Task: estimate the ML-r2SCAN result for Ba8LaNb4ZnPd3 (space group Imm2, no. 44).
Answer: predicted bandgap 0.00 eV

Q: What does ML-r2SCAN on a learned potential's paths give for V_Be migration in BeGa2O4 (space group Fd-3m, no. 227) (ion charge: 2, path: the easiest)?
A: The migration energy barrier is 1.48 eV.

Q: What does ML-r2SCAN give for a neutral Ni vacancy in Nb2Ni5Bi4As2 (space group P-1) (Ni-rich)?
A: The formation energy E_f is 0.67 eV.

Task: estimate the ML-HSE06 result for K4RaBr6 (space group Cmcm).
Answer: clamped-ion dielectric permittivity ε(∞) 2.65

Task: estimate the ML-r2SCAN result for the (010) surface of RhAuAl (space group Fdd2).
Answer: electron work function 4.85 eV

Task: estimate the ML-r2SCAN+rVV10 result for Ia-3 Mg3P2(110) on P42/mnm GeO2(110) (remark: this method failed a lab check).
Answer: ideal work of separation 1.39 J/m2

Q: What does ML-HSEsol give for Rb2ZrTiO5 (space group P-43m, no. 215)?
A: The predicted bandgap is 5.14 eV.

Q: What does ML-r2SCAN+rVV10 give for Sn2(PO4)Br (space group P-1, no. 2)?
A: The K0 is 24.3 GPa.